# Surrogate-model predictions for materials that may not exist

## α-Co₂Si(101)/rhombohedral MgTiO₃(0001)
ML-r²SCAN+rVV10 results
shortest interatomic distance across the interface: 1.89 Å

## cubic C(111)/hexagonal V₂AlC(0001)
ML-r²SCAN+rVV10 results
shortest interatomic distance across the interface: 2.05 Å